Machine-learning estimates, not calculations

β-Ta2N(10-10) deposited on rhombohedral Sr2NI(10-14) / estimated r2SCAN+rVV10 (remark: this method failed a lab check: work of separation) / work of separation: 1.5 J/m²
tetragonal Co2B(110) deposited on monoclinic ZrTe3(10-1) / estimated r2SCAN+rVV10 / work of separation: 2.6 J/m²
B2 HoRh(110) deposited on cubic Rb2TeCl6(110) / estimated r2SCAN+rVV10 (remark: this method failed a lab check: work of separation) / work of separation: 1.8 J/m²
trigonal CaMg2Sb2(10-11) deposited on trigonal CaMg2Bi2(10-11) / estimated r2SCAN+rVV10 / work of separation: 1 J/m²
orthorhombic Ba2ZnBi2(010) deposited on rhombohedral BaGeF6(01-12) / estimated r2SCAN+rVV10 / work of separation: 0.6 J/m²
Fm-3m LuS(100) on Pnma MgB4(001) / estimated r2SCAN+rVV10 (remark: this method failed a lab check: work of separation) / work of separation: 1.6 J/m²
hexagonal ScB2(10-11) deposited on orthorhombic BaSiO3(001) / estimated r2SCAN+rVV10 (remark: this method failed a lab check: work of separation) / work of separation: 1.4 J/m²
P63/mmc Re(10-11) on Pm-3n W(110) / estimated r2SCAN+rVV10 / work of separation: 6 J/m²
tetragonal MgSiAs2(100) deposited on rhombohedral Al2O3(11-23) / estimated r2SCAN+rVV10 / work of separation: 1.8 J/m²
cubic TmMg(100) deposited on orthorhombic V6Si5(010) / estimated r2SCAN+rVV10 / work of separation: 3.4 J/m²
cubic ZrOS(100) deposited on delafossite CuCrO2(1-102) / estimated r2SCAN+rVV10 / work of separation: 1.5 J/m²
trigonal SrMg2Bi2(0001) deposited on cubic InP(110) / estimated r2SCAN+rVV10 / work of separation: 0.8 J/m²
cubic ZrIr3(100) deposited on hexagonal MnSb(10-10) / estimated r2SCAN+rVV10 / work of separation: 3.7 J/m²
rhombohedral Sb(01-15) deposited on B2 VTc(111) / estimated r2SCAN+rVV10 / work of separation: 3.4 J/m²
I-42m V3S(110) on R-3 SbI3(0001) / estimated r2SCAN+rVV10 (remark: this method failed a lab check: work of separation) / work of separation: 0.9 J/m²
cubic V3Si(100) deposited on cubic RbH(100) / estimated r2SCAN+rVV10 (remark: this method failed a lab check: work of separation) / work of separation: 1 J/m²
cubic ScAl3(110) deposited on rhombohedral AlF3(11-20) / estimated r2SCAN+rVV10 (remark: this method failed a lab check: work of separation) / work of separation: 0.8 J/m²
I4/mcm Mo2B(001) on P4/mmm TaRu(110) / estimated r2SCAN+rVV10 / work of separation: 5.4 J/m²
P21/c Pt5Se4(001) on Pm-3m RuAl(110) / estimated r2SCAN+rVV10 / work of separation: 2.3 J/m²
C2/m MnPS3(001) on P-3m1 MgCl2(0001) / estimated r2SCAN+rVV10 / work of separation: 0.2 J/m²
MAX-phase Ti2AlN(10-10) deposited on orthorhombic NbB(111) / estimated r2SCAN+rVV10 / work of separation: 2.7 J/m²
P63mc MoN(10-11) on Cmc21 HfGeTe4(010) / estimated r2SCAN+rVV10 (remark: this method failed a lab check: work of separation) / work of separation: 1.1 J/m²
orthorhombic HfSi2(010) deposited on hexagonal GaN(10-10) / estimated r2SCAN+rVV10 (remark: this method failed a lab check: work of separation) / work of separation: 2.2 J/m²
rhombohedral KErS2(0001) deposited on cubic ZrO2(111) / estimated r2SCAN+rVV10 / work of separation: 0.2 J/m²